Formula; Symmetry; Functional; Remark; ω_max(Γ) [cm⁻¹]
RaAl3In2Sb5As8; #123; ML-r2SCANh; without LO-TO splitting; 339
SrCo(CO3)2; #2; ML-r2SCAN+U; without LO-TO splitting; 1457
copper hafnium fluoride CuHfF6; #139; ML-r2SCAN+U; without LO-TO splitting; 652
La4N2Se3; #12; ML-r2SCAN+rVV10; without LO-TO splitting; 559
Ba3MgMn2C2O10; #2; ML-r2SCAN+U; without LO-TO splitting; 1371
Be4Hf3O10; I4/mmm; ML-r2SCAN; without LO-TO splitting; 933
lithium fluoride LiF2; #60; ML-r2SCAN+rVV10; without LO-TO splitting; 600
TlAsO3; #57; ML-HSE06; without LO-TO splitting; 947
K2TlPuO6; Fm-3m; ML-r2SCAN; without LO-TO splitting; 731
PdSe2Br12; Pnnm; ML-r2SCAN+rVV10; without LO-TO splitting; 275
BaSc6Nb2Cl2O14; #15; ML-r2SCAN; without LO-TO splitting; 803
C6H6BrN5; #4; ML-r2SCAN; without LO-TO splitting; 3333
cerium thorium oxide CeTh3O8; #166; ML-r2SCAN; without LO-TO splitting; 556
gallium bismuth nitride GaBi2N3; #8; ML-r2SCAN; without LO-TO splitting; 807
barium strontium gold fluoride BaSrAu4F16; #173; ML-r2SCAN+U; without LO-TO splitting; 619
Hg3CdGa2O2Cl6; P-1; ML-HSEsol; without LO-TO splitting; 699